# Approximate values from a learned model for real and hypothetical materials

Calculations on Ca2MgWO6 [#225] with ML-r²SCAN shifted to the HSE06 gap yield an estimated energy difference ΔE (absorption onset minus band gap) of 0.29 eV.
With ML-r²SCAN+rVV10 shifted to the HSE06 gap, we obtain for Sr8Np4UAs4S12 [#4] an estimated energy difference ΔE (absorption onset minus band gap) of 0.08 eV.
Calculations on Mg2MnNpO6 [#146] with ML-r²SCAN+U shifted to the HSE06 gap yield an estimated energy difference ΔE (absorption onset minus band gap) of 0.13 eV.
Calculations on C12H14BiBr5N2 [#4] with ML-r²SCAN+rVV10 shifted to the HSE06 gap yield an estimated energy difference ΔE (absorption onset minus band gap) of 0.06 eV.